Approximate values: calculated results with some random noise added.

For oxygen substituted for nitrogen at the interface of Al₀.₂₅Ga₀.₇₅N grown on GaN(0001) (2.85×10¹⁴ atoms/cm²), the relative energy E_rel at the nitrogen site in the 1st atomic plane of Al₀.₂₅Ga₀.₇₅N (main interface site taken as zero) at the approximate DFT (r2SCAN) level of theory is -0.02 eV.
The relative energy E_rel at the nitrogen site in the 1st atomic plane of In₀.₂₅Ga₀.₇₅N (main interface site taken as zero) obtained with approximate hybrid DFT (HSE06) for Sb in place of N at the interface of In0.25Ga0.75N on GaN(0001) (2.85×10¹⁴ per cm²) is about 0.01 eV.
At the approximate DFT (r2SCAN) level, the E(Si site, 6th atomic layer of Si) − E(main interface site) for Ga replacing Ge or Si at the interface between Si₀.₅Ge₀.₅ and the Si(001) substrate (1.69×10¹⁴ atoms/cm²) (remark: the alloy is an ordered stand-in) is about 0.24 eV.
For an interstitial fluorine impurity at the film-substrate interface of GaAs on Ge(110) (1.46×10¹⁴ atoms/cm²), the approximate DFT (r2SCAN) energy change on moving from the main interface site to an interstitial site in the interior of GaAs is about 0.13 eV.
Approximate DFT (r2SCAN) predicts the energy on the substitutional site in the interior of Ge relative to the main interface site for GaAs on Ge(001) with Sn incorporated on Ge sites at the interface (1.55×10¹⁴ atoms/cm²) to be about 0.20 eV.
